# ML estimates for possibly hypothetical materials (not first-principles results)

Crystal  Space group  Functional  Remark  Highest-frequency Γ mode without LO–TO splitting [1/cm]
SrIrO₃  Cmcm, #63  ML-r2SCAN  without LO-TO splitting  654
Rb₄LiCu₃F₁₂  I4/mmm, #139  ML-r2SCAN  without LO-TO splitting  510
ZnMnMo₄O₈  F4̄3m, #216  ML-r2SCAN+U  without LO-TO splitting  643
KSr4Li3Cr4Cl24  P21/m  ML-r2SCAN+U+rVV10  without LO-TO splitting  411
C₃₀H₃₀N₄O₈  P1̄, #2  ML-r2SCAN+rVV10  without LO-TO splitting  3273
Ti₄MnAl₃  P4/mmm, #123  ML-r2SCAN  without LO-TO splitting  374
CdBr₂  P3̄m1, #164  ML-r2SCAN+rVV10  without LO-TO splitting  172
AgBi2O4  P4/ncc  ML-r2SCAN  without LO-TO splitting  566
Ca₂AcTaN₄  Pmn2₁, #31  ML-r2SCAN  without LO-TO splitting  786
Al₄H₄O₄  Pc, #7  ML-r2SCAN+rVV10  without LO-TO splitting  1961
KPdPaS3  Cmcm  ML-r2SCAN  without LO-TO splitting  346
RbHSe₂S₂  I4/m, #87  ML-r2SCAN+rVV10  without LO-TO splitting  2201
NaBiSe₂  C2/c, #15  ML-r2SCAN  without LO-TO splitting  167
Ba₂PrWO₆  C2/m, #12  ML-r2SCAN+U  without LO-TO splitting  791
ordered Ga₀.₂₅In₀.₇₅P  P4̄3m, #215  ML-HSEsol  without LO-TO splitting  351
BaPdIn₄  Cmcm, #63  ML-r2SCAN  without LO-TO splitting  169